Surrogate-model predictions

Compound  Functional  Remark  Work of separation [J/m²]
trigonal SrMg2Bi2 (10-11)/SnSe (100) (Pnma) interface  estimated r2SCAN+rVV10  -  0.47
cubic Nb (110)/rhombohedral Ga2O3 (0001) interface  estimated r2SCAN+rVV10  this method failed a lab check: work of separation  2.12
TiN (001) deposited on V-terminated V3Si (001) (A15 type)  estimated r2SCAN+rVV10  this method has passed no lab check, and failed one on pairs that react  2.79
Pm-3m BaSnO3(100) on I4/mmm Rb2HgO2(001)  estimated r2SCAN+rVV10  -  1.67
monoclinic NbSb2 (10-1)/hexagonal ZrTe (10-10) interface  estimated r2SCAN+rVV10  -  0.67
monoclinic Ni3Sn4 (001)/tetragonal HgCdTe2 (100) [zincblende (110)] interface  estimated r2SCAN+rVV10  this method failed a lab check: work of separation  0.87
cubic ScSb (100)/hexagonal Yb3Si5 (10-11) interface  estimated r2SCAN+rVV10  -  1.04
hexagonal ZrNi3 (10-11)/tetragonal Pt2Si (100) interface  estimated r2SCAN+rVV10  -  3.86
monoclinic MoO2 (010)/cubic Co2FeAl (110) interface  estimated r2SCAN+rVV10  -  1.99
hexagonal Zn (0001)/trigonal Pd3P2S8 (0001) interface  estimated r2SCAN+rVV10  this method failed a lab check: work of separation  0.18
tetragonal Ba3TiS5 (001)/cubic CaSe (100) interface  estimated r2SCAN+rVV10  -  0.48
tetragonal NbIr (100)/cubic Na2O (111) interface  estimated r2SCAN+rVV10  this method failed a lab check: work of separation  1.4